Machine-learning estimates for possibly hypothetical materials:

ML-r2SCAN+rVV10 gives La₀.₉₂Sc₀.₀₈O₁.₁₉N₀.₂₁ glass (remark: a learned potential made the glass) a mass per unit volume of 6.01 g/cm3. ML-r2SCAN+rVV10 predicts that ZrO₂-HfO₂-Al₂O₃ glass (molar ratio 74:21.9:4.2) (remark: a learned potential made the glass) has a mass per unit volume of 6.24 g/cm3. ML-r²SCAN predicts that Cu₇₂La₁₈Au₁₀ glass (remark: a learned potential made the glass) has a mass per unit volume of 8.88 g/cm3. ML-r2SCAN+rVV10 predicts that amorphous Ge89Ti8Al3 oxide (remark: a learned potential made the glass) has a mass per unit volume of 3.56 g/cm3. ML-r2SCAN+rVV10 gives HfO₂-doped BaO glass (9 mol% HfO₂) (remark: a learned potential made the glass) a mass per unit volume of 5.74 g/cm3. ML-r2SCAN+rVV10 gives In₂O₃-GeO₂-SiO₂ glass (molar ratio 39.9:43.4:16.8) (remark: a learned potential made the glass) a mass per unit volume of 5.58 g/cm3. ML-r2SCAN+rVV10 predicts that amorphous Sn59In34W7 oxide (remark: a learned potential made the glass) has a mass per unit volume of 6.73 g/cm3. ML-r2SCAN+rVV10 gives As₄₂Te₃₁Ge₂₇ glass (remark: a learned potential made the glass) a mass per unit volume of 5.16 g/cm3. ML-r2SCAN+rVV10 gives ZnO-Ga₂O₃-SnO₂ glass (molar ratio 61.4:20.5:18.1) (remark: a learned potential made the glass) a mass per unit volume of 5.67 g/cm3. ML-r2SCAN+rVV10 predicts that SiO₂-MgO-ZrO₂ glass (molar ratio 45:43:12) (remark: a learned potential made the glass) has a mass per unit volume of 3.12 g/cm3. ML-r2SCAN+rVV10 predicts that amorphous Hf71Ti13La10Ba6 oxide (remark: a learned potential made the glass) has a mass per unit volume of 8.13 g/cm3. ML-r2SCAN+rVV10 predicts that MgO-Ta₂O₅-HfO₂-La₂O₃ glass (molar ratio 44.2:17.8:33.1:4.9) (remark: a learned potential made the glass) has a mass per unit volume of 7.14 g/cm3. ML-r2SCAN+rVV10 predicts that amorphous Hf57Si43 oxynitride with 35% N (remark: a learned potential made the glass) has a mass per unit volume of 6.93 g/cm3. ML-r2SCAN+rVV10 gives HfO₂-La₂O₃-WO₃ glass (molar ratio 53.7:22:24.4) (remark: a learned potential made the glass) a mass per unit volume of 7.48 g/cm3. ML-r²SCAN predicts that Mo₆₉N₂₆Pt₅ glass (remark: a learned potential made the glass) has a mass per unit volume of 9.85 g/cm3. ML-r2SCAN+rVV10 predicts that Zr₀.₅₃Nb₀.₄₇O₁.₆₈N₀.₃₇ glass (remark: a learned potential made the glass) has a mass per unit volume of 5.30 g/cm3. ML-r2SCAN+rVV10 predicts that GeO₂-ZnO-WO₃-Ga₂O₃ glass (molar ratio 45.5:27.5:21.2:5.8) (remark: a learned potential made the glass) has a mass per unit volume of 5.00 g/cm3. ML-r²SCAN predicts that Ni₇₁B₁₈Mo₁₁ glass (remark: a learned potential made the glass) has a mass per unit volume of 8.76 g/cm3. ML-r2SCAN+rVV10 predicts that Zr₀.₅₉Sr₀.₃₅Al₀.₀₆O₀.₈₈N₀.₄₉ glass (remark: a learned potential made the glass) has a mass per unit volume of 4.88 g/cm3. ML-r2SCAN+rVV10 gives Se₄₁Ge₃₂S₂₇ glass (remark: a learned potential made the glass) a mass per unit volume of 3.56 g/cm3. ML-r²SCAN predicts that Mo₅₂N₁₉Si₁₈B₁₁ glass (remark: a learned potential made the glass) has a mass per unit volume of 7.71 g/cm3. ML-r2SCAN+rVV10 predicts that WO₃/SnO₂-doped MgO glass (8 mol% WO₃ and 3 mol% SnO₂) (remark: a learned potential made the glass) has a mass per unit volume of 3.82 g/cm3. ML-r2SCAN+rVV10 gives ZrO₂-La₂O₃-SiO₂ glass (molar ratio 68.5:12.4:19.1) (remark: a learned potential made the glass) a mass per unit volume of 5.21 g/cm3. ML-r2SCAN+rVV10 gives MgO-La₂O₃ glass (molar ratio 74.2:25.8) (remark: a learned potential made the glass) a mass per unit volume of 4.80 g/cm3. ML-r2SCAN+rVV10 predicts that Si₀.₈Mg₀.₂O₁.₀₆N₀.₅ glass (remark: a learned potential made the glass) has a mass per unit volume of 2.70 g/cm3. ML-r2SCAN+rVV10 gives ZrO₂-Bi₂O₃-TeO₂-HfO₂ glass (molar ratio 56.8:18.3:13:11.8) (remark: a learned potential made the glass) a mass per unit volume of 6.77 g/cm3. ML-r2SCAN+rVV10 gives Se₅₈In₁₉As₁₈Ag₅ glass (remark: a learned potential made the glass) a mass per unit volume of 5.21 g/cm3. ML-r2SCAN+rVV10 predicts that TiO₂-Bi₂O₃ glass (molar ratio 72.6:27.4) (remark: a learned potential made the glass) has a mass per unit volume of 6.40 g/cm3. ML-r2SCAN+rVV10 gives S₅₁As₄₉ glass (remark: a learned potential made the glass) a mass per unit volume of 3.35 g/cm3. ML-r2SCAN+rVV10 predicts that ZrO₂/Al₂O₃-doped HfO₂ glass (7.4 mol% ZrO₂ and 5.8 mol% Al₂O₃) (remark: a learned potential made the glass) has a mass per unit volume of 8.71 g/cm3. ML-r2SCAN+rVV10 gives Si₅₂Se₄₈ glass (remark: a learned potential made the glass) a mass per unit volume of 3.20 g/cm3. ML-r²SCAN gives amorphous Co78B11Nb11 (remark: a learned potential made the glass) a mass per unit volume of 8.64 g/cm3.